- Mn2CuGe5Bi6 (space group P-3): ML-r2SCAN vl 2.94 km s⁻¹
- BaNi2Si (space group R-3m): ML-r2SCAN vl 4.57 km s⁻¹
- BiSnMn2 (space group P4/mmm): ML-r2SCAN+rVV10 vl 3.27 km s⁻¹
- SmErCo2C3 (space group P321): ML-r2SCAN vl 5.48 km s⁻¹
- NaScC4O8 (space group Cmcm): ML-r2SCAN vl 5.33 km s⁻¹
- Sc5AsS5 (space group C2/m): ML-r2SCAN vl 6.88 km s⁻¹
- FeH10Se8O12 (space group P-1): ML-r2SCAN+U+rVV10 vl 3.30 km s⁻¹
- Mn2Sc2Ge2N (space group C2/m): ML-r2SCAN vl 5.76 km s⁻¹
- GaZn2B3Te2Se6 (space group Pna2_1): ML-r2SCAN vl 4.54 km s⁻¹
- VEuSi2O7 (space group C2): ML-r2SCAN+U vl 7.30 km s⁻¹
- Sn2Zn (space group Cmce): ML-r2SCAN vl 3.29 km s⁻¹
- Cu15Zn7ScZr2Ca14 (space group Imm2): ML-r2SCAN vl 4.26 km s⁻¹
- Sr3MgSn3 (space group Pmmn): ML-r2SCAN vl 3.80 km s⁻¹
- YZrAs2 (space group R-3m): ML-r2SCAN vl 5.53 km s⁻¹
- RaSr2RhO5 (space group Cc): ML-r2SCAN vl 5.00 km s⁻¹
- Al2BeSe4 (space group Fd-3m): ML-r2SCAN vl 5.64 km s⁻¹